formula & symmetry & functional & effective hole mass [mₑ] \\
\hline
AuPaO4 & I4/mcm & ML-r²SCAN & 1.74 \\
Ba$_{3}$HfZn$_{2}$F$_{14}$ & P3$_{1}$12, trigonal & ML-r²SCAN & 16.5 \\
GdLu(PO4)2 & P312 & ML-r²SCAN & 4.0 \\
Cs3Y(AsO4)2 & P-3m1 & ML-r²SCAN & 7.4 \\